Machine-learning estimates, not calculations

{"compound": "diamond (C)", "system": "Al_C-In_C associate", "method": "ML-estimated HSE06", "association energy (Al_C[−] + In_C[0] → (Al_C–In_C)[−], isolated defects minus complex) [eV]": 0.98}
{"compound": "quartz (SiO2)", "space_group": "P3_221, no. 154", "system": "Zr_Si-N_i associate", "method": "ML-HSE06", "association energy (Fermi level in the middle of the gap, isolated defects minus complex) [eV]": 0.54}
{"compound": "3C-SiC", "space_group": "F-43m", "system": "Bi on Si's site next to K on C's site", "method": "ML-predicted HSE06", "association energy (Bi_Si[+] + K_C[−] → (Bi_Si–K_C)[0], isolated defects minus complex) [eV]": 1.28}
{"compound": "α-Al2O3", "space_group": "R-3c, no. 167", "system": "S_O-H_i associate", "method": "ML-HSE06", "association energy (S_O[4+] + H_i[+] → (S_O–H_i)[5+], isolated defects minus complex) [eV]": -0.99}
{"compound": "monoclinic ZrO2", "space_group": "P2_1/c, no. 14", "system": "La_Zr-O_i associate", "method": "estimated HSE06", "association energy (Fermi level in the middle of the gap, isolated defects minus complex) [eV]": 0.24}
{"compound": "wurtzite GaN", "space_group": "P63mc", "system": "Fe on Ga's site next to interstitial Mn", "method": "estimated HSE06", "association energy (Fe_Ga[0] + Mn_i[3+] → (Fe_Ga–Mn_i)[3+], isolated defects minus complex) [eV]": 0.24}
{"compound": "wurtzite ZnO", "space_group": "P6_3mc, no. 186", "system": "F_O-Zn_i associate", "method": "ML-estimated HSE06", "association energy (F_O[+] + Zn_i[2+] → (F_O–Zn_i)[3+], isolated defects minus complex) [eV]": -1.17}
{"compound": "monoclinic ZnGaInO4", "space_group": "P2/m, no. 10", "system": "Ta_In-Te_O associate, an ordered alloy", "method": "ML-predicted HSE06", "association energy (Fermi level at the conduction band minimum, isolated defects minus complex) [eV]": 0.08}
{"compound": "rock-salt MgO", "system": "As_Mg-Li_Mg associate", "method": "ML-HSE06", "association energy (neutral pair from neutral constituents, isolated defects minus complex) [eV]": 5.17}
{"compound": "bixbyite In2O3", "space_group": "Ia-3, no. 206", "system": "C_i-Co_i associate", "method": "estimated HSE06", "association energy (Fermi level in the middle of the gap, isolated defects minus complex) [eV]": -1.94}
{"compound": "monoclinic HfO2", "space_group": "P2_1/c, no. 14", "system": "Si_Hf-C_i associate", "method": "estimated HSE06", "association energy (Si_Hf[0] + C_i[4+] → (Si_Hf–C_i)[4+], isolated defects minus complex) [eV]": 2.3}
{"compound": "beta-Ga2O3", "space_group": "C2/m, no. 12", "system": "Mn_Ga-Na_Ga associate", "method": "ML-estimated HSE06", "association energy (Fermi level in the middle of the gap, isolated defects minus complex) [eV]": 0.73}